Estimated by a model fitted to DFT

## CrB-type TaB(010) on tetragonal AgAlS2(101)
ML-predicted r2SCAN+rVV10 results
remark: this method failed a lab check: work of separation
work of separation W_sep: 2.62 J/m2

## body-centered cubic Li(100) on tetragonal Mn2Au(110)
ML-predicted r2SCAN+rVV10 results
work of separation W_sep: 1.81 J/m2